Output of a DFT surrogate for possibly hypothetical materials.

Task: estimate the ML-r2SCAN+rVV10 result for InS(010) [Pnnm] on Ag(111) [Fm-3m] (remark: this method failed a lab check).
Answer: work of interfacial separation 1.26 J m-2

Task: estimate the ML-r2SCAN+rVV10 result for SrAu2O4(110) [I4_1/a] on Sb2Se3(100) [Pnma] (remark: this method failed a lab check).
Answer: work of interfacial separation 1.24 J m-2